Machine-learning estimates, not calculations

{"formula": "tetragonal WB(112)/cubic ScSe(100) interface", "xc": "ML-predicted r2SCAN+rVV10", "work of interfacial separation [J m⁻²]": 2.13}
{"formula": "Hf(0001) in contact with LaGaO3(100)", "xc": "ML-predicted r2SCAN+rVV10", "remark": "this method failed a lab check: a work of adhesion's change between two substrates", "work of separation (WoS) [J m⁻²]": 3.44}
{"formula": "Sb(0001) on W2C(101) (ζ-Fe2N structure)", "xc": "ML-predicted r2SCAN+rVV10", "remark": "this method has passed no lab check, and failed one on pairs that react", "work of separation (WoS) [J m⁻²]": 1.76}
{"formula": "trigonal Ag2F(10-10)/tetragonal ZnSnAs2(100) interface", "xc": "ML-predicted r2SCAN+rVV10", "remark": "this method failed a lab check: work of separation", "work of interfacial separation [J m⁻²]": 1.53}
{"formula": "tetragonal Ba2SnO4(001)/rhombohedral TlErS2(0001) interface", "xc": "ML-predicted r2SCAN+rVV10", "work of interfacial separation [J m⁻²]": 0.23}
{"formula": "Rh(001) on SrSnO3(001) (orthorhombic perovskite structure)", "xc": "ML-predicted r2SCAN+rVV10", "remark": "this method failed a lab check: a work of adhesion's change between two substrates", "work of separation (WoS) [J m⁻²]": 2.34}
{"formula": "orthorhombic ScSi(001)/cubic Cr(100) interface", "xc": "ML-predicted r2SCAN+rVV10", "work of interfacial separation [J m⁻²]": 2.48}
{"formula": "Fm-3m SrS(100) on R-3m RbPrSe2(10-11)", "xc": "ML-predicted r2SCAN+rVV10", "work of interfacial separation [J m⁻²]": 0.31}